Calculated results with some random noise added

Task: estimate the approximate HSE06 result for the nearest-neighbour configuration of the O interstitial and an interstitial C atom in silicon.
Answer: binding energy (positive if they attract) (between neutral defects) 0.89 eV

Task: estimate the approximate HSE06 result for the Cd-on-Ga substitution adjacent to Sn at a site normally held by Ga in wurtzite GaN.
Answer: binding energy (positive if they attract) (Cd_Ga(0) + Sn_Ga(+1) → Cd_Ga–Sn_Ga(+1)) 0.09 eV

Q: What does approximate HSE06 give for the B_Ge-Ga_Ge pair in germanium?
A: The charge-neutral pair binding energy is -0.15 eV.

Q: What does approximate HSE06 give for a nearest-neighbor pair of a V_Si vacancy and a B atom occupying a Si site in 4H-SiC (remark: B_Si–v_Si(0) can rearrange into a lower defect; B_Si–v_Si can rearrange into a lower defect; v_Si can rearrange into a lower defect)?
A: The binding energy (positive if they attract) (between neutral defects) is 1.36 eV.

Task: estimate the approximate HSE06 result for a H_i interstitial beside Y replacing a Ca atom in CaF2 [Fm-3m].
Answer: binding energy for Y_Ca(+1) + H_i(-1) → Y_Ca–H_i(0) 0.43 eV

Q: What does approximate HSE06 give for S on P's site next to Si on In's site in zinc-blende InP?
A: The Fermi-level-dependent binding energy at mid-gap is -0.71 eV.

Task: estimate the approximate HSE06 result for N on O's site next to interstitial H in hafnon, HfSiO4.
Answer: binding energy (positive if they attract) (Fermi level at mid-gap) 2.01 eV

Q: What does approximate HSE06 give for O on N's site next to P on Si's site in beta-Si3N4 [P63/m] (remark: the host may rearrange around O_N(0))?
A: The charge-neutral pair binding energy is 4.17 eV.